La3SiC (No. 26)
functional: ML-r2SCAN
real dielectric function ε1(633 nm): 5

La2Ag6Ga (R-3m)
functional: ML-r2SCAN
real dielectric function ε1(633 nm): -11

AgNb4Te4Se4 (No. 216)
functional: ML-r2SCAN
real dielectric function ε1(633 nm): 8

barium nickel copper antimonide (Ba2Ni3CuSb4) (No. 115)
functional: ML-r2SCAN
real dielectric function ε1(633 nm): 1